P6₃/mmc La(0001)/P4₂/mnm MgF₂(110) by ML-r2SCAN+rVV10 (remark: this method failed a lab check) → work of separation W_sep 0.8 J/m²
F4̄3m BeS(110)/C2/m NbAs₂(201̄) by ML-r2SCAN+rVV10 (remark: this method failed a lab check) → work of separation W_sep 0.4 J/m²
P-3m1 BaMg2As2(10-11) on P4/nmm BiOF(001) by ML-r2SCAN+rVV10 (remark: this method failed a lab check) → work of separation W_sep 0.6 J/m²
R3m BaTiO₃(112̄0)/R3̄m Sb₂Te₃(0001) by ML-r2SCAN+rVV10 (remark: this method failed a lab check) → work of separation W_sep 0.3 J/m²
Pnnm CaCl₂(100)/Fm3̄m MgO(100) by ML-r2SCAN+rVV10 (remark: this method failed a lab check) → work of separation W_sep 0.2 J/m²
Pm3̄m SrHg(110)/P6̄m2 TaN(101̄1) by ML-r2SCAN+rVV10 (remark: this method failed a lab check) → work of separation W_sep 2.3 J/m²
Fm-3m AgCl(100) on Fddd SrN6(001) by ML-r2SCAN+rVV10 (remark: this method failed a lab check) → work of separation W_sep 0.5 J/m²
Ia3̄ Lu₂O₃(100)/Fd3̄m Si(111), fit 2 by ML-r2SCAN+rVV10 (remark: this method failed a lab check) → work of separation W_sep 2.0 J/m²
Fm3̄m Rb₂PtCl₆(100)/P4₂/ncm AuI(001) by ML-r2SCAN+rVV10 (remark: this method failed a lab check) → work of separation W_sep 0.2 J/m²
I-42d ZnSiAs2(100) on Amm2 BaTiO3(100) by ML-r2SCAN+rVV10 (remark: this method failed a lab check) → work of separation W_sep 0.6 J/m²
P6₃/mmc MoS₂(0001)/Fm3̄m CdF₂(111), fit 2 by ML-r2SCAN+rVV10 (remark: this method failed a lab check) → work of separation W_sep 0.4 J/m²
P2₁3 FeSi(100)/R3̄m NiCl₂(0001) by ML-r2SCAN+rVV10 (remark: this method failed a lab check) → work of separation W_sep 0.7 J/m²
Fd3̄m MgIn₂S₄(100)/P4₂/nmc ZrO₂(001) by ML-r2SCAN+rVV10 (remark: this method failed a lab check) → work of separation W_sep 0.8 J/m²
Fm3̄m MgS(100)/Pn3̄m Cu₂O(110) by ML-r2SCAN+rVV10 (remark: this method failed a lab check) → work of separation W_sep 1.2 J/m²
I4/m Ti₄O₅(100)/Cmcm HfSi₂(010) by ML-r2SCAN+rVV10 (remark: this method failed a lab check) → work of separation W_sep 3.2 J/m²
P4/nmm BiOCl(001)/Pbca PdSe₂(001) by ML-r2SCAN+rVV10 (remark: this method failed a lab check) → work of separation W_sep 0.3 J/m²
P4/mmm TiAl(001)/I4/mcm Mo₅Si₃(110) by ML-r2SCAN+rVV10 (remark: this method failed a lab check) → work of separation W_sep 5.0 J/m²
Fm3̄m TiN(100)/I4/mmm Gd₂BiO₂(001) by ML-r2SCAN+rVV10 (remark: this method failed a lab check) → work of separation W_sep 1.6 J/m²
P4/nmm ThOS(001)/I4/mmm Na₄OI₂(001) by ML-r2SCAN+rVV10 (remark: this method failed a lab check) → work of separation W_sep 0.3 J/m²
Fm3̄m HoS(100)/I4/mmm Y₂BiO₂(001) by ML-r2SCAN+rVV10 (remark: this method failed a lab check) → work of separation W_sep 1.8 J/m²
I4₁md NbP(001)/R3̄m B(101̄1) by ML-r2SCAN+rVV10 (remark: this method failed a lab check) → work of separation W_sep 4.4 J/m²
C2/m Ga₂O₃(100)/P4̄m2 InGaSb₂(100) [zincblende (110)] by ML-r2SCAN+rVV10 (remark: this method failed a lab check) → work of separation W_sep 0.3 J/m²
Pmmn CuTe(001) on Cmc21 SrBi2Ta2O9(100) by ML-r2SCAN+rVV10 (remark: this method failed a lab check) → work of separation W_sep 0.3 J/m²
Fm3̄m TiN(100)/P6₃/mmc La(0001) by ML-r2SCAN+rVV10 (remark: this method failed a lab check) → work of separation W_sep 1.9 J/m²
P6̄m2 NbN(101̄1)/Imma Zn₂SnO₄(010) [spinel (110)] by ML-r2SCAN+rVV10 (remark: this method failed a lab check) → work of separation W_sep 4.2 J/m²
Pnma PdSi(011)/Fm3̄m ThSe(100), fit 2 by ML-r2SCAN+rVV10 (remark: this method failed a lab check) → work of separation W_sep 1.8 J/m²
P6₃mc BeO(112̄0)/I4̄ ZnIn₂Te₄(100) by ML-r2SCAN+rVV10 (remark: this method failed a lab check) → work of separation W_sep 0.1 J/m²
P6₃/mmc MoS₂(0001)/Fm3̄m SrS(100) by ML-r2SCAN+rVV10 (remark: this method failed a lab check) → work of separation W_sep 0.4 J/m²
P6₃/mmc Cr₂AlC(0001)/P4/nmm LaCuOSe(100) by ML-r2SCAN+rVV10 (remark: this method failed a lab check) → work of separation W_sep 2.1 J/m²
R3m InGaZnO4(11-20) on Pca21 HfO2(100) by ML-r2SCAN+rVV10 (remark: this method failed a lab check) → work of separation W_sep 1.6 J/m²
P4₂/mnm GeO₂(101)/Fm3̄m PtIn₂(110) by ML-r2SCAN+rVV10 (remark: this method failed a lab check) → work of separation W_sep 1.1 J/m²
Fm3̄m Al(111)/Cmc2₁ Al₄CO₄(110) by ML-r2SCAN+rVV10 (remark: this method failed a lab check) → work of separation W_sep 0.9 J/m²